Machine-learning estimates, not calculations

{"compound": "tetragonal Ti4O5 (001)/tetragonal TiAlN2 (001) [rock salt (100)] stack", "method": "ML-predicted r²SCAN+rVV10", "work of interfacial separation [J m⁻²]": 3.8}
{"compound": "orthorhombic CrB (010)/cubic Ir (110) stack", "method": "ML-predicted r²SCAN+rVV10", "work of interfacial separation [J m⁻²]": 5.4}
{"compound": "hexagonal Re (10-10)/tetragonal Ta2Si (101) stack", "method": "ML-predicted r²SCAN+rVV10", "work of interfacial separation [J m⁻²]": 5.1}
{"compound": "cubic LaMg2 (100)/tetragonal CaHCl (001) stack", "method": "ML-predicted r²SCAN+rVV10", "remark": "this method failed a lab check: work of separation", "work of interfacial separation [J m⁻²]": 0.3}
{"compound": "Fm-3m LaH2(111) on Cmcm NbB(010)", "method": "ML-predicted r²SCAN+rVV10", "work of interfacial separation [J m⁻²]": 2.6}
{"compound": "CuPd (110)/Mg-terminated MgB2 (0001) interface", "method": "ML-predicted r²SCAN+rVV10", "remark": "this method has passed no lab check, and failed one on pairs that react", "work of separation (WoS) [J m⁻²]": 3.5}
{"compound": "bct In (101)/A15 Nb3Au (100) stack", "method": "ML-predicted r²SCAN+rVV10", "work of interfacial separation [J m⁻²]": 2.6}
{"compound": "Bi (0001)/TeO2 (101) interface", "method": "ML-predicted r²SCAN+rVV10", "remark": "this method failed a lab check: a work of adhesion's change between two substrates", "work of separation (WoS) [J m⁻²]": 0.3}
{"compound": "C2/c Y2GeO5(10-1) on R-3m BaNiF6(11-20)", "method": "ML-predicted r²SCAN+rVV10", "work of interfacial separation [J m⁻²]": 0.9}
{"compound": "P-43m Cu3NbS4(100) on Pm-3m TlCl(100)", "method": "ML-predicted r²SCAN+rVV10", "work of interfacial separation [J m⁻²]": 0.6}
{"compound": "orthorhombic Ag2BaSnS4 (001)/rhombohedral MgCO3 (10-14) stack", "method": "ML-predicted r²SCAN+rVV10", "work of interfacial separation [J m⁻²]": 0.3}
{"compound": "hexagonal Ti2AlC (0001)/A15 Nb3Au (100) stack", "method": "ML-predicted r²SCAN+rVV10", "work of interfacial separation [J m⁻²]": 4.4}
{"compound": "fluorite-type PtIn2 (111)/tetragonal PdHg (101) stack", "method": "ML-predicted r²SCAN+rVV10", "work of interfacial separation [J m⁻²]": 1.7}
{"compound": "I4/m Zr5Te4(110) on Pm-3m HoTl(110)", "method": "ML-predicted r²SCAN+rVV10", "work of interfacial separation [J m⁻²]": 1.3}
{"compound": "C2/m NbAs2(20-1) on Fm-3m CeO2(111)", "method": "ML-predicted r²SCAN+rVV10", "remark": "this method failed a lab check: work of separation", "work of interfacial separation [J m⁻²]": 1.1}
{"compound": "Li (110)/Mo2B (101) interface", "method": "ML-predicted r²SCAN+rVV10", "remark": "this method has passed no lab check, and failed one on pairs that react", "work of separation (WoS) [J m⁻²]": 2.3}
{"compound": "orthorhombic Ru4Si3 (001)/pyrite CoS2 (100) stack", "method": "ML-predicted r²SCAN+rVV10", "work of interfacial separation [J m⁻²]": 2.3}
{"compound": "cubic ScPt (110)/hexagonal Pt2Ge (10-11) stack", "method": "ML-predicted r²SCAN+rVV10", "work of interfacial separation [J m⁻²]": 3.2}
{"compound": "I-42d MgGeP2(100) on I41/amd LuVO4(110)", "method": "ML-predicted r²SCAN+rVV10", "work of interfacial separation [J m⁻²]": 0.9}
{"compound": "Pm-3m Ba3SnO(111) on Pmn21 Cu2CdSiSe4(010)", "method": "ML-predicted r²SCAN+rVV10", "remark": "this method failed a lab check: work of separation", "work of interfacial separation [J m⁻²]": 1.2}
{"compound": "cubic Laves phase PrMg2 (100)/cubic InP (110) stack", "method": "ML-predicted r²SCAN+rVV10", "remark": "this method failed a lab check: work of separation", "work of interfacial separation [J m⁻²]": 2.1}
{"compound": "orthorhombic Cr3C2 (001)/TiSi2 (001) [Cmcm] stack", "method": "ML-predicted r²SCAN+rVV10", "work of interfacial separation [J m⁻²]": 4}
{"compound": "I-42d CuBSe2(110) on F-43m AlSb(110)", "method": "ML-predicted r²SCAN+rVV10", "work of interfacial separation [J m⁻²]": 0.4}
{"compound": "triclinic HfZrO4 (001) [baddeleyite (001)]/tetragonal SmSF (001) stack", "method": "ML-predicted r²SCAN+rVV10", "work of interfacial separation [J m⁻²]": 0.9}